| compound | symmetry | method | E_onset (direct absorption, α = 10/μm) [eV] |
|---|---|---|---|
| orthorhombic Ni4OF6 | P212121, #19 | ML-r²SCAN shifted to the HSE06 gap | 5.68 |